Surrogate-model predictions

formula, functional, remark, work of separation [J/m²]
P6_3/mmc Ti(0001)/P4/nmm HfSiS(001), ML-estimated r2SCAN+rVV10, -, 2.84
P6_3/mmc Ti2GaC(10-10)/Immm Na2PtO2(001), ML-estimated r2SCAN+rVV10, this method failed a lab check: work of separation, 1.91
Immm V3B4(001)/R-3c AlF3(01-12), ML-estimated r2SCAN+rVV10, this method failed a lab check: work of separation, 0.7
Pnnm In4Se3(010)/Fm-3m MgO(100), ML-estimated r2SCAN+rVV10, -, 0.25
Im-3m Fe(111) on R-3m Th3N4(01-15), ML-estimated r2SCAN+rVV10, this method failed a lab check: work of separation, 2.49
Pm-3m Pd3Sn(111)/P-31c Ti6O(0001), ML-estimated r2SCAN+rVV10, -, 4.54
P-62m TaN(10-10)/P6_3/mcm Ti5Si3(10-10), ML-estimated r2SCAN+rVV10, -, 4.5
Fm-3m Rh(100)/Fd-3m Si(110), ML-estimated r2SCAN+rVV10, this method failed a lab check: work of separation, 5.38